Formula & Symmetry & Functional & Hole density-of-states effective mass [m₀] \\
\hline
TcAlGe & Cmcm & ML-r²SCAN & 0.63 \\